Estimated by a model fitted to DFT

monoclinic HfO2, complex of Ag substituting for Hf and a single Ag atom replacing Hf at nearest-neighbour separation by estimated HSE06 (remark: shallow levels aren't counted) → +1/0 charge-state transition energy above the VBM 0.38 eV
monoclinic ZrO2 (P21/c), first-neighbour pair formed by an extra N atom between lattice sites and F at a site normally held by O by ML-estimated HSE06 → stabilization energy of the pair in F_O(+1) + N_i(+1) → F_O–N_i(+2) -0.05 eV
θ-Al2O3, interstitial As atom in the +5 charge state by estimated r2SCAN → migration barrier 2.09 eV
crystalline InGaZnO4, with Ga and Zn ordered in rows, P on In's site next to interstitial Cr by ML-estimated HSE06 (remark: shallow levels aren't counted) → ε(+5/+4) − E_V 0.9 eV
α-quartz SiO2 (P3221), complex of Ga substituting for Si and Nb substituting for Si by ML-predicted HSE06 (remark: shallow levels aren't counted) → ε(+1/0) − E_V 0.59 eV
4H-SiC, Ag_Si-S_C complex by ML-HSE06 → energy lowering upon pairing, Ag_Si(-3) + S_C(+2) → Ag_Si–S_C(-1) 3.44 eV
BN, Sr_B + V_B complex with charge -4, zinc-blende by ML-predicted r2SCAN → migration barrier 3.74 eV
bixbyite In2O3, 1NN complex of P occupying one O site with a single Ti atom replacing In by surrogate HSE06 → defect-pair binding energy for P_O(+3) + Ti_In(+1) → P_O–Ti_In(+4) -0.28 eV
zinc-blende InP (F-43m), 1NN complex of the Ti-on-In substitution with C on the P sublattice by ML-predicted HSE06 → energy gain upon C_P(-1) + Ti_In(+1) → C_P–Ti_In(0) 0.41 eV
hexagonal La2O3, missing O atom beside a C atom occupying an O site by ML-HSE06 (remark: shallow levels aren't counted) → -2/-4 thermodynamic level below the CBM 0.07 eV
β-Ga2O3, Al interstitial with charge +1 by ML-r2SCAN → rate-limiting migration barrier 1.19 eV
rutile SnO2, first-neighbour pair formed by Hf substituting for Sn and a single Nb atom replacing Sn by ML-estimated HSE06 → binding energy for E_F pinned at the valence band's top 0.03 eV
diamond cubic Si (Fd-3m), Be_Si substitution paired with interstitial copper by ML-HSE06 → binding energy (attraction positive) for Be_Si(-2) + Cu_i(+1) → Be_Si–Cu_i(-1) 1.14 eV
rock-salt MgO, vacancy on the Mg sublattice next to substitutional Sn on the Mg site by ML-predicted HSE06 → binding energy (positive if they attract) (Sn_Mg(+2) + v_Mg(0) → Sn_Mg–v_Mg(+2)) 0.63 eV
Ge, +1 state of Li on Ge moving with a neighbouring V_Ge, diamond-cubic by ML-HSE06 → migration barrier 0.96 eV
zinc-blende SiGe, C_i-Cr_i pair, an ordered alloy by ML-predicted HSE06 → binding energy of the -1 complex 1.72 eV
fluorite CaF2, complex of C in place of one Ca atom and Y on the Ca site by ML-HSE06 → pair binding energy (C_Ca(+2) + Y_Ca(+1) → C_Ca–Y_Ca(+3)) -0.11 eV
β-Si$_3$N$_4$ (P6$_3$/m), C substitutional on Si neighboring vanadium at an interstitial site by surrogate HSE06 → binding energy for p-type limit, E$_F$ = E$_v$ (> 0 is attractive) 1.09 eV
wurtzite AlN, Sn on Al's site next to interstitial Ni by ML-estimated HSE06 → pair binding energy at total charge -1 0.73 eV
zinc-blende GaAs, 1NN complex of P occupying one As site with the Ga vacancy by estimated HSE06 → binding energy (positive if they attract) (P_As(0) + v_Ga(-2) → P_As–v_Ga(-2)) 0.26 eV
anatase TiO2 (I41/amd), Y on the Ti sublattice next to Ba substituting for Ti by surrogate HSE06 (remark: shallow levels aren't counted) → transition level above valence band (-1/-3) 1.69 eV
HfZrO4 (Pc), Ga_Hf-O_i complex, an ordered alloy by surrogate HSE06 (remark: shallow levels aren't counted) → transition level above valence band (+2/+1) 0.65 eV
LaAlO3 (R-3c), platinum migration by the interstitial mechanism, rhombohedral, charge +1 by ML-r2SCAN → kinetic barrier to long-range diffusion 1.51 eV
2H-WSe2 (P63/mmc), Cd_W-Ti_W pair by surrogate HSE06 → complex binding energy, Cd_W(-1) + Ti_W(-2) → Cd_W–Ti_W(-3) -0.52 eV
In0.5Ga0.5As, with In and Ga in alternate (001) planes (the real alloy is mostly random), lithium atom occupying an indium site next to a Zr_Ga substitution by ML-HSE06 → complex binding energy with E_F at mid-gap 0.6 eV
cubic Y2O3 (Ia-3), Sn on the Y sublattice paired with Si substituting for Y at nearest-neighbour distance by ML-predicted HSE06 (remark: shallow levels aren't counted) → ε(0/-2) referenced to the valence band edge 4.81 eV
wurtzite ZnO (P63mc), lithium substituting for zinc paired with substitutional titanium on the zinc sublattice by estimated HSE06 → pair binding energy for a Fermi level at the valence band's top 0.99 eV
zircon, ZrSiO4, Sc on Si's site next to Y on Zr's site by ML-estimated HSE06 (remark: shallow levels aren't counted) → transition level for -1/-2 relative to the VBM 1.13 eV
wurtzite GaN (P63mc), Na atom occupying a Ga site beside an Al_Ga substitution by ML-estimated HSE06 → energy lowering upon pairing, Al_Ga(0) + Na_Ga(0) → Al_Ga–Na_Ga(0) 0.09 eV
alpha-quartz GeO2 (P3121), complex of Te substituting for O and a Co interstitial by ML-predicted HSE06 → binding energy of the neutral pair 0.65 eV
tungstenite (WS2) (P63/mmc), nearest-neighbour pair of the Zn_W substitutional defect and Zr on the W sublattice by ML-HSE06 → neutral-state association energy 0.61 eV
bulk 2H-MoS2, substitutional Si on the S sublattice paired with Ta on the Mo site by ML-predicted HSE06 (remark: shallow levels aren't counted) → E(-1/-2) − E_VBM 1.26 eV